Crystal; Symmetry; System; Functional; Defect formation enthalpy ΔH_f [eV]
rubidium yttrium zirconium sulfide (Rb2Y2ZrS6); C2/m; neutral S vacancy, S-rich regime; ML-r2SCAN+rVV10; 4.8
Li2NbAl4Ru4Rh; Pnnm; neutral Al vacancy, Al-rich; ML-r2SCAN; 4.0
lead vanadium oxide (Pb2V8O11); I4/mmm; neutral O vacancy, O-rich regime; ML-r2SCAN; 5.1
scandium zirconium nitride (Sc2ZrN2); Immm; neutral N vacancy, N-rich regime; ML-r2SCAN; 4.7
magnesium pyroarsenate; P21/c; neutral O vacancy, O-rich regime; ML-r2SCAN; 2.1
indium copper oxide (In2Cu2O5); Pbam; neutral Cu vacancy, Cu-rich regime; ML-r2SCAN; 2.6
niobium vanadium sulfide (NbVS5); Pnma; neutral S vacancy, S-rich regime; ML-r2SCAN; 0.7
lanthanum vanadate; I41/amd; neutral O vacancy, O-rich regime; ML-r2SCAN; 5.8
TcW; Fd-3m; neutral W vacancy, W-rich; ML-r2SCAN; 2.7
Pd7GaY4Se2S4; Cmmm; neutral Se vacancy, Se-rich regime; ML-r2SCAN+rVV10; 2.8
Zr4Si3Ni18SnTe9; Cmcm; neutral Te vacancy, Te-rich regime; ML-r2SCAN; 2.4
intermetallic TaGa3; P63/mmc; neutral Ga vacancy, Ga-rich regime; ML-r2SCAN; 0.2
intermetallic DyCuGa; C2/m; neutral Cu vacancy, Cu-rich regime; ML-r2SCAN; 1.0
strontium rhodium oxide (SrRh4O7); C2/c; neutral O vacancy, O-rich regime; ML-HSE06; 2.8
V2Mg3Si4O14; C2/c; neutral O vacancy, O-rich regime; ML-r2SCAN+U; 5.8
intermetallic ScIrCuIn; F-43m; neutral In vacancy, In-rich regime; ML-r2SCAN; 1.8
holmium scandium oxide (Ho3ScO6); Imma; neutral Sc vacancy, Sc-rich regime; ML-r2SCAN; 14.2
molybdenum ruthenium boride (Mo3RuB3); Cmcm; neutral Ru vacancy, Ru-rich regime; ML-r2SCAN; 1.8
silver magnesium indium selenide (AgMg2InSe4); I-42m; neutral Se vacancy, Se-rich regime; ML-r2SCAN; 2.9
ordered Cd0.125Zn0.875Se; F-43m; neutral Se vacancy, Se-rich regime; ML-r2SCAN; 3.2
barium nickel iridium oxide (BaNi2IrO5); P4/mbm; neutral O vacancy, O-rich regime; ML-r2SCAN; 3.1
scandium aluminum phosphide (Sc4AlP5); I4/m; neutral Sc vacancy, Sc-rich regime; ML-r2SCAN; 5.8
CuAg2SbS4; I-42m; neutral Cu vacancy, Cu-rich regime; ML-r2SCAN+rVV10; 0.8
NiCoTaHfSi2; R3m; neutral Si vacancy, Si-rich regime; ML-r2SCAN; 5.0